# Approximate values from a learned model for known or invented materials

We ran ML-r²SCAN+rVV10 on a Ti(101̄0) (P6₃/mmc)/AlGa₃N₄(010) (Cm) [wurtzite (11-20)] stack (remark: this method failed a lab check) and found that its interfacial work of separation is 3.90 J/m2. When a Ta₄AlC₃(0001) (P6₃/mmc)/AlN(101̄0) (P6₃mc) stack is calculated with ML-r²SCAN+rVV10 (remark: this method failed a lab check), the interfacial work of separation is 2.87 J/m2. We ran ML-r²SCAN+rVV10 on a SrIn₂O₄(001) (Pnma)/PtO₂(100) (Pnnm) stack (remark: this method failed a lab check) and found that its interfacial work of separation is 2.00 J/m2. We ran ML-r²SCAN+rVV10 on a CaZrO₃(010) (Pnma)/PbTe(100) (Fm3̄m) stack (remark: this method failed a lab check) and found that its interfacial work of separation is 0.71 J/m2.